Machine-learning estimates, not calculations

{"formula": "zinc-blende gallium(III) antimonide", "case": "interstitial H atom complexed with an interstitial Ni atom (H_i–Ni_i)", "xc": "ML-estimated HSE06", "association energy (Fermi level at the valence band maximum, isolated defects minus complex) [eV]": 0.24}
{"formula": "wurtzite gallium mononitride", "case": "W_i diffusion, q = +6", "xc": "ML-estimated HSE06", "migration barrier [eV]": 2.06}